Rough figures, taken from calculations and perturbed at random.

According to approximate r²SCAN, the 3D migration barrier for Niᵢ diffusion in AlAs (charge state 0) equals about 0.7 eV.
Approximate HSE06 ΔE_m ([0 1 0] direction) for Coᵢ diffusion in orthorhombic YF₃ (charge state +3) (remark: At the highest saddle the closed shell isn't the lowest electronic state; If the spin changes on the way, to 4 unpaired electrons, the barrier in r2SCAN could be as low as 2.11 eV; If the spin changes on the way, to 4 unpaired electrons, the barrier in HSE06 could be as low as 1.87 eV; If the spin changes on the way, to 2 unpaired electrons, the barrier in r2SCAN in the smaller cell could be as low as 2.62 eV): 2.58 eV.
Checked the approximate r²SCAN energy barrier for migration within the (0 0 1) plane for diffusion of the Mg_Be-v_Be complex in wurtzite BeO (charge state -2) and got 1.89 eV.
The approximate HSE06 number for the ΔE_m ([0 0 1] direction) of F migration by the interstitial mechanism in GaN (P63mc, wurtzite, charge -1) is about 2.2 eV.
The approximate r²SCAN result for the energy barrier for migration within the (0 0 1) plane of Laᵢ diffusion in bulk 2H-MoS₂ (charge state +3) (remark: r2SCAN's barrier changed by -0.38 eV from the smaller supercell to the larger, so it may not be converged in the cell's size) is 1.76 eV.
The approximate r²SCAN functional places the 3D migration barrier for Cuᵢ diffusion in bixbyite In₂O₃ (charge state +1) at 0.08 eV.
The predicted energy barrier for migration within the (0 0 1) plane for Inᵢ diffusion in hexagonal La₂O₃ (charge state +1), using approximate HSE06, is 0.81 eV.
Result for Znᵢ diffusion in rhombohedral AlLaO₃ (charge state +2), approximate HSE06 level, 3D migration barrier: 0.63 eV.
The approximate r²SCAN value of the ΔE_m ([0 0 1] direction) for Pdᵢ diffusion in zircon-type ZrSiO₄ (charge state +2) is 0.74 eV.
Note that the approximate HSE06 3D migration barrier for Ruᵢ diffusion in bixbyite In₂O₃ (charge state +2) (remark: At the highest saddle the closed shell isn't the lowest electronic state; If the spin changes on the way, to 2 unpaired electrons, the barrier in r2SCAN could be as low as 2.16 eV) is about 2.52 eV.
For Bᵢ diffusion in monoclinic ZrO₂ (charge state +3), approximate r²SCAN gives the ΔE_m ([0 0 1] direction) as 0.9 eV.
At the approximate r²SCAN level, the 3D migration barrier for diffusion of the Mg_Nb-v_Nb complex in Nb is about 0.69 eV.
Applied to Coᵢ diffusion in zinc-blende BN (charge state +1, unpaired electrons: 2), approximate HSE06 gives the 3D migration barrier as about 0.8 eV.
The 3D migration barrier that approximate HSE06 assigns to Fᵢ diffusion in Si (charge state -1) is 0.7 eV.
